Surrogate-model predictions

Compound	Theory	W$_{sep}$ [J m-2]
cubic DyH$_2$(111) on an α-MoB(001) substrate	ML-estimated r2SCAN+rVV10	2.63
Fdd2 PtF4(010) on Pnma BeAl2O4(100)	ML-estimated r2SCAN+rVV10	1.73